Surrogate-model predictions

R-3 MgTiO3(01-12) on P2/c GdTaO4(001)
functional: surrogate r²SCAN+rVV10
work of separation: 2.47 J/m²

HfB2(0001)/BeO(0001)A junction
functional: surrogate r²SCAN+rVV10
remark: this method failed a lab check: work of separation
work of separation: 3.44 J/m²